Source of all values: a machine-learned model estimating the named method's output, not calculations or measurements. Some random noise has been added.

The ML-predicted r²SCAN number for the separation energy per unit area (after relaxation, impurity kept on the side that minimizes the energy) of the Au(001)/delafossite-type PtCoO2(01-12) interface with a sheet density of 8.1e14 O atoms per cm² (remark: not checked against measurements) is 1.1 J m-2.
At the ML-predicted r²SCAN level, the interfacial segregation energy for the F interstitial located at the Si(001)/V2H boundary (remark: an idealized interface) is -2.1 eV.
The entry for fluorine at an interstitial site neighboring palladium at the strontium position in tetragonal strontium titanate records the ML-predicted HSE06 binding energy (positive if they attract) (between neutral defects) as 3.7 eV.
At the ML-predicted HSE06 level, the E_bind (neutral defects, energy released on pairing) for the Sn_Sc–Bi_Sc pair in cubic scandium oxide is about 1.1 eV.
